Approximate values from a learned model for possibly hypothetical materials (not calculations).

With ML-r²SCAN, we obtain for CrIrGe2 in Pmn21 a magnetisation of 0.332 T.
Calculations on triclinic GdSn22AsO48 in P-1 with ML-r²SCAN yield a magnetisation of 0.111 T.
Calculations on trigonal RbCr3O8 in P-3m1 with ML-r2SCAN+U yield a magnetisation of 0.003 T.
With ML-r²SCAN, we obtain for monoclinic Na4Cr2Si3WO12 in Cc a magnetisation of 0.011 T.
Calculations on hexagonal PuCl3 in P63/m with ML-r2SCAN+U yield a magnetisation of 0.608 T.
Calculations on AgMo7Se16 in Cm with ML-r2SCAN+rVV10 yield a magnetisation of 0.013 T.
With ML-r2SCAN+U, we obtain for tetragonal CoCTeO6 in P-421m a magnetisation of 0.000 T.
Calculations on tetragonal Cs2NpO4 in I4/mmm with ML-r²SCAN yield a magnetisation of 0.004 T.